Estimated by a model fitted to DFT

According to ML-estimated hybrid DFT (HSE06), a vacancy of In next to a vacancy of In in CuAu-I ordered InGaAs2 (P-4m2) (an ordered alloy) has a binding energy (positive if they attract) (v_In(0) + v_In(0) → v_In–v_In(0)) of 1.22 eV. At the ML-hybrid DFT (HSE06) level, As_O–Be_Sn in rutile tin dioxide (P42/mnm, no. 136) shows a binding energy (positive if they attract) (As_O(+3) + Be_Sn(0) → As_O–Be_Sn(+3)) of 5.38 eV. At the surrogate hybrid DFT (HSE06) level, F_i–H_i in silicon shows a binding energy (positive if they attract) (F_i(+1) + H_i(-1) → F_i–H_i(0)) of 1.57 eV. At the ML-predicted hybrid DFT (HSE06) level, Ba_Si–Y_Hf in tetragonal hafnium silicate (I41/amd, no. 141) shows a binding energy (positive if they attract) (Ba_Si(+1) + Y_Hf(-1) → Ba_Si–Y_Hf(0)) of 0.54 eV.